Rh₇Ir (Fm-3m, no. 225), neutral Rh vacancy, Rh-rich limit by ML-r2SCAN -> ΔE_f 1.82 eV
CeScH₄IBr (P1, no. 1) by ML-HSE06 -> estimated band gap E_g 2.39 eV